These calculated values have been blurred a little, so none is exact.

Note on interstitial Cu at the Ge/Si(111) interface (areal density 1.95 × 10¹⁴ cm⁻²) (remark: another sort of site lies lower): energy relative to the main interface site (as an interstitial, in the interior of Ge) with approximate HSE06 hybrid DFT is about 0.44 eV.
Modelling C on O's site next to interstitial Cu in monoclinic HfO2 (P21/c) (remark: a level of C_O–Cu_i may be missing) with approximate PBE0, one finds that the binding energy (positive if they attract) (C_O(-2) + Cu_i(+1) → C_O–Cu_i(-1)) is 2.17 eV.
Approximate HSE06 hybrid DFT binding energy (positive if they attract) (between neutral defects) for the Ga-Te pair (Ga<sub>Si</sub>–Te<sub>Si</sub>) in diamond cubic Si: about 2.14 eV.
The entry for Pnma MoGe2(001) on I4/mmm Ca4Sb2O(001) (remark: this method failed a lab check: a barrier's change between two metals on one substrate) records the approximate r2SCAN+rVV10 with HSE06 band edges hole barrier as about -0.11 eV.
For a system consisting of N migration by the vacancy mechanism in Ga2O3 (C2/m, β-phase, on O's site, paired with a vacancy of O, charge -1), the approximate r2SCAN meta-GGA upper bound on the migration barrier (within the (0 0 1) plane) is about 4.2 eV.
The approximate HSE06 + SOC number for the hole barrier from the first layer into the second of the Ge/Si<sub>0.15625</sub>Ge<sub>0.78125</sub>Sn<sub>0.0625</sub> interface, (001) orientation, at the in-plane lattice constant of Ge is 0.16 eV.
